- Zn10Fe6Mo3Se6O38 (P21/c): ML-DFT-r2SCAN elastic stiffness constant C13 56 GPa
- Ag3Bi3TiO8 (R-3m): ML-DFT-r2SCAN elastic stiffness constant C13 57 GPa
- Ba6MgZnO8 (Cmc21): ML-r²SCAN+U elastic stiffness constant C13 52 GPa
- Ti2CrSi2 (P4/mbm): ML-DFT-r2SCAN elastic stiffness constant C13 90 GPa
- Sc5In4Ga4Sn5Au2 (Ima2, orthorhombic): ML-r²SCAN+rVV10 elastic stiffness constant C13 52 GPa
- Rb5MnNiCl9 (P-31m, trigonal): ML-r²SCAN+U+rVV10 elastic stiffness constant C13 15 GPa
- CuHfTi4 (P6/mmm, hexagonal): ML-DFT-r2SCAN elastic stiffness constant C13 71 GPa
- NiCr5C8 (P2/m, monoclinic): ML-DFT-r2SCAN elastic stiffness constant C13 141 GPa
- MgCr2HfS6 (Amm2, orthorhombic): ML-DFT-r2SCAN elastic stiffness constant C13 39 GPa
- V8Si2Sb (C2/m): ML-DFT-r2SCAN elastic stiffness constant C13 95 GPa
- Sc2Ru5ZnIr2 (P4/mbm, tetragonal): ML-DFT-r2SCAN elastic stiffness constant C13 167 GPa
- V2Ni2Al (R-3m, rhombohedral): ML-DFT-r2SCAN elastic stiffness constant C13 96 GPa
- MgCr3O(PO4)3 (P21/m): ML-r²SCAN+U elastic stiffness constant C13 72 GPa
- RuGeAs (Pbca, orthorhombic): ML-DFT-r2SCAN elastic stiffness constant C13 93 GPa
- RaAg5Al7 (R-3m, rhombohedral): ML-DFT-r2SCAN elastic stiffness constant C13 45 GPa
- La2CoCu2Ag7 (I4/mmm, tetragonal): ML-DFT-r2SCAN elastic stiffness constant C13 66 GPa
- In2CrRuCl8 (P-1, triclinic): ML-r²SCAN+U+rVV10 elastic stiffness constant C13 13 GPa
- Mg3FeTiO6 (R-3c): ML-r²SCAN+U elastic stiffness constant C13 88 GPa
- Hf2ScTcC (P4/mmm, tetragonal): ML-DFT-r2SCAN elastic stiffness constant C13 86 GPa
- ZrIrSi2 (Immm, orthorhombic): ML-DFT-r2SCAN elastic stiffness constant C13 133 GPa
- Ba2Zr4La (P3m1): ML-DFT-r2SCAN elastic stiffness constant C13 13 GPa
- GeNb3(AsO4)6 (R3, rhombohedral): ML-DFT-r2SCAN elastic stiffness constant C13 35 GPa
- Gd2Y2Re2Ni6B9 (Pbam, orthorhombic): ML-DFT-r2SCAN elastic stiffness constant C13 114 GPa
- CoIn2SnS6 (R3, rhombohedral): ML-r²SCAN+U elastic stiffness constant C13 46 GPa
- TeNi6Zr (P4/mmm, tetragonal): ML-DFT-r2SCAN elastic stiffness constant C13 134 GPa
- CaZnH4 (I41/a, tetragonal): ML-DFT-r2SCAN elastic stiffness constant C13 26 GPa
- RuTa2 (P63/mmc, hexagonal): ML-DFT-r2SCAN elastic stiffness constant C13 178 GPa
- Sc2TlS (Pnma, orthorhombic): ML-DFT-r2SCAN elastic stiffness constant C13 52 GPa
- MnIn2Se2S2 (C2/m, monoclinic): ML-DFT-r2SCAN elastic stiffness constant C13 23 GPa
- YFe2PN (Cmcm, orthorhombic): ML-DFT-r2SCAN elastic stiffness constant C13 92 GPa
- LiMnAsO3 (P-6, hexagonal): ML-r²SCAN+U elastic stiffness constant C13 40 GPa
- ordered CdTe0.5Se0.5 (I-42d, tetragonal): ML-r²SCAN+rVV10 and r²SCAN elastic stiffness constant C13 43 GPa